MgAs4 (space group P41212, tetragonal), N at the As position, in the growth that favours it most | ML-r2SCAN with HSE06 band edges (remark: further charges may be stable) | formation energy E_f of the defect with charge 0 for a Fermi level at the top of the valence band 2.4 eV
SrY8SiSb4As2 (space group P2/m, monoclinic) | ML-r2SCAN+rVV10 | reflectance at the dip 34 %
CaIn2As2 (space group P63/mmc, hexagonal), at 300 K | ML-r2SCAN+rVV10 | c-axis phonon thermal conductivity kph 4 W/mK
CoPd2Ag (space group P4/mmm, tetragonal) | ML-r²SCAN | atomization energy per atom 3.9 eV/atom
In3SnBi (space group P21/m) | ML-r2SCAN+rVV10 | σ_abs/V for a small spherical nanoparticle in water at λ = 700–1350 nm 1.8 μm²/μm³
Ba12MgAu6 (space group P-4m2) | ML-r²SCAN | σ_abs/V for a small spherical nanoparticle in water at λ = 400–700 nm 54 μm²/μm³
YFeSb2O6 (space group P-31c, trigonal) | ML-r2SCAN+U shifted to the HSE06 gap | threshold energy for direct absorption of 10 per micrometer 3.2 eV
MgPd2Al9 (space group I41/amd, tetragonal) | ML-r²SCAN | minimum plasma energy ħω_p 3.3 eV
Sc3Hf2Si4O3 (space group R-3m) | ML-r²SCAN | calculated density 5.9 g/cm^3
Sc3GaW3O15 (space group Cmc21, orthorhombic) | ML-r²SCAN | maximum shear piezoelectric coefficient d 5 pC/N
CaB2C2 (space group I4/mcm, tetragonal) | ML-r²SCAN | speed of sound (longitudinal) 9.8 km/s
La2SiO5 (space group C2/c, monoclinic) | ML-r²SCAN | total integrated IR intensity 6817 km/mol
HfTi2AlZnMo3 (space group P321, trigonal) | ML-r²SCAN | inverse volume compressibility 166 GPa
FeSb3Ga4 (space group P4/mmm) | ML-r²SCAN | ρ0λ along the best axis 19 ×10⁻¹⁶ Ω m²
amorphous (SiO2)0.497(HfO2)0.444(La2O3)0.058 | ML-r2SCAN with HSE06's shift (remark: a learned potential made the glass; this method failed a lab check) | RI at 633 nm 1.79
K6BeTe4 (space group P63mc, hexagonal) | ML-r2SCAN+rVV10 | specific heat at constant volume at 298 K 0.35 J/(g K)
Pt5CoZn4 (space group P4/mmm, tetragonal) | ML-r²SCAN | DOS at EF 0.33 per eV per atom
Y2C3(110) [I-43d]/KrF2(101) [I4/mmm] stack | ML-r2SCAN+rVV10 | shortest film–substrate distance 2.0 Å
La3PTe2 (space group Immm, orthorhombic) | ML-r²SCAN | ρ0λ product 22 ×10⁻¹⁶ Ω m²
amorphous Si57B28Y15 oxide | ML-r2SCAN+rVV10 (remark: a learned potential made the glass) | avg. bond length 1.72 Å
AcCuOSe (space group P4/nmm, tetragonal) | ML-r²SCAN | frequency of the highest longitudinal optical (LO) mode at the Γ point 505 cm^-1
Sc9MnSe9S3 (space group Fm-3m) | ML-r²SCAN | calculated density 4.5 g/cm^3
Nb2PtC (space group P63/mmc, hexagonal) | ML-r²SCAN | fraction of daylight transmitted by a 10-nm-thick film 20 %
Y3Au2Ti (space group P2/m, monoclinic) | ML-r²SCAN | maximum ρλ over the transport axes 46 ×10⁻¹⁶ Ω m²